Surrogate-model predictions

NbC(100)/AlInP2(112) [zincblende (110)] interface / surrogate r²SCAN+rVV10 (remark: this method failed a lab check: work of separation) / W_sep 0.92 J m⁻²
Ag(100)/Rh2P(110) interface / surrogate r²SCAN+rVV10 / W_sep 2.42 J m⁻²
Pd(111)/YPt2(110) interface / surrogate r²SCAN+rVV10 / W_sep 3.59 J m⁻²
Ti2InN(10-10)/AgAlTe2(101) interface / surrogate r²SCAN+rVV10 (remark: this method failed a lab check: work of separation) / W_sep 0.91 J m⁻²
interface between Mo(110) and lithium niobate-type LiTaO3(10−10) / surrogate r²SCAN+rVV10 (remark: this method failed a lab check: a work of adhesion's change between two substrates) / W_sep 1.74 J m⁻²
TlInSe2(100)/Cu2HgGeS4(110) interface / surrogate r²SCAN+rVV10 / W_sep 0.32 J m⁻²
Fm-3m Cu(111) on I4/mmm Ba4Sb2O(001) / surrogate r²SCAN+rVV10 (remark: this method failed a lab check: work of separation) / W_sep 1.14 J m⁻²
Tb(10-10)/Nd2O3(01-11) interface / surrogate r²SCAN+rVV10 (remark: this method failed a lab check: work of separation) / W_sep 1.74 J m⁻²
Fe(110)/YPd3(111) interface / surrogate r²SCAN+rVV10 / W_sep 3.39 J m⁻²
P4/mmm Ba2Nb5O9(001) on Fm-3m NbN(100) / surrogate r²SCAN+rVV10 / W_sep 1.35 J m⁻²
KAuO2(001)/Ba2BiSbO6(0001) interface / surrogate r²SCAN+rVV10 / W_sep 0.6 J m⁻²
TiB2(0001)/ZnSiN2(100) interface / surrogate r²SCAN+rVV10 (remark: this method failed a lab check: work of separation) / W_sep 4.29 J m⁻²
Pt3Si(110)/CuAu(101) interface / surrogate r²SCAN+rVV10 / W_sep 3.03 J m⁻²
ScS(100)/Rb3AuO(110) interface / surrogate r²SCAN+rVV10 (remark: this method failed a lab check: work of separation) / W_sep 0.81 J m⁻²
P-3m1 TiTe2(0001) on P63/mmc CuS(0001) / surrogate r²SCAN+rVV10 / W_sep 0.99 J m⁻²
SrMg(110)/t-HfO2(100) interface / surrogate r²SCAN+rVV10 (remark: this method failed a lab check: work of separation) / W_sep 1.21 J m⁻²